Throughout this document, values are a machine-learned model's estimates of what the named functional would produce, not calculations or measurements. Some random noise has been added.

If estimated r2SCAN is used for a single Ti interstitial where TaNi2Ga meets Si(110) (remark: an idealized interface), the resulting segregation energy is -1.3 eV.
In this work, the pair binding energy for the first-neighbour pair formed by an extra Ti atom between lattice sites and an interstitial Cu atom in Ge (remark: all defects neutral) at the estimated HSE06 level is 0.6 eV.
The estimated HSE06 prediction for the binding energy of the nearest-neighbour pair of the F_O substitutional defect and an interstitial Cu atom in Ga2O3 (C2/m) (remark: all defects neutral) is about -0.1 eV.
Estimated HSE06 predicts the association energy (energy released on pairing, with all species neutral) for La on the Si sublattice immediately neighbouring one Au atom in place of a host Si atom in SiGe, ordered as zinc blende (the real alloy is random) to be 1.6 eV.
System: a single Fe interstitial in the interfacial region of Al (fcc)/Si(110) (remark: an idealized interface); functional: estimated r2SCAN; segregation energy per atom (most stable interface position minus a position inside the semiconductor): -2.79 eV.
Estimated r2SCAN segregation energy (final minus initial energy as the dopant leaves the semiconductor interior for the best interface site) for the Cr3Ga/Si(110) interface with Al on a host lattice site (remark: an idealized interface): about -1.5 eV.
Estimated r2SCAN+rVV10 puts the film-substrate work of separation (including relaxation, with the impurity remaining on the surface where it is more stable) for Re(0001) in contact with rutile-type TiO2(101) across an interface containing 7.0e14 H atoms per square centimetre (remark: this method failed a lab check: a work of adhesion's change between two substrates) at 1.19 J/m2.
Checked the estimated r2SCAN+rVV10 relaxed separation work for NbB(111) (CrB structure) covered first with Zr at 2.4 atoms per nm² and then with Nb(110) (remark: this method has passed no lab check, and failed one on pairs that react) and got 3.7 J/m².
